Predictions of a model fitted to DFT for materials that may not exist.

Q: What does ML-DFT-r2SCAN give for Sc5CAs2 (No. 55)?
A: The intraband plasma frequency is 1.97 eV.

Q: What does ML-DFT-r2SCAN give for Sr4CaB3N6 (Im-3m)?
A: The intraband plasma frequency is 1.94 eV.

Task: estimate the ML-DFT-r2SCAN result for Nb2Pd9Al (R-3).
Answer: intraband plasma frequency 2.47 eV

Q: What does ML-DFT-r2SCAN give for Al3Mg4Sn2 (No. 2)?
A: The intraband plasma frequency is 6.69 eV.

Task: estimate the ML-DFT-r2SCAN result for Pd8CuBi2 (No. 12).
Answer: intraband plasma frequency 3.96 eV

Q: What does ML-DFT-r2SCAN give for HfP2 (Cmcm)?
A: The intraband plasma frequency is 4.11 eV.

Task: estimate the ML-DFT-r2SCAN result for Zn9GaGe2 (No. 123).
Answer: intraband plasma frequency 9.36 eV

Q: What does ML-DFT-r2SCAN give for MgSc2Ta4Si9Au2 (No. 174)?
A: The intraband plasma frequency is 2.78 eV.

Task: estimate the ML-DFT-r2SCAN result for KAg5Cd7 (Imm2).
Answer: intraband plasma frequency 5.15 eV

Task: estimate the ML-r2SCAN+rVV10 result for ScBiSe (P4/nmm).
Answer: intraband plasma frequency 5.36 eV

Q: What does ML-DFT-r2SCAN give for CaPdCuAg2 (No. 119)?
A: The intraband plasma frequency is 5.53 eV.

Q: What does ML-DFT-r2SCAN give for Sm2Mn2Fe3Co2C3 (No. 62)?
A: The intraband plasma frequency is 1.51 eV.

Q: What does ML-DFT-r2SCAN give for PtCuIn4 (No. 162)?
A: The intraband plasma frequency is 6.91 eV.

Q: What does ML-DFT-r2SCAN give for MgTiPdAu (F-43m)?
A: The intraband plasma frequency is 4.74 eV.

Q: What does ML-DFT-r2SCAN give for Sr8In16IrPt3Au12 (No. 10)?
A: The intraband plasma frequency is 3.90 eV.

Task: estimate the ML-DFT-r2SCAN result for ZrCuZn5 (No. 123).
Answer: intraband plasma frequency 5.08 eV